Surrogate-model predictions

Formula; Theory; Remark; Work of separation [J m-2]
Pnma NiSi(001) on P21/m Nb2Se3(10-1); estimated r²SCAN+rVV10; -; 1.31
aluminum tantalate (010)/silver iodide (100); estimated r²SCAN+rVV10; -; 0.45
CuAu(101) on YPO4(100) (zircon structure); estimated r²SCAN+rVV10; this method failed a lab check: a work of adhesion's change between two substrates; 0.72
C2/m TaTe2(20-1) on Pm-3m VIr3(100); estimated r²SCAN+rVV10; -; 1.98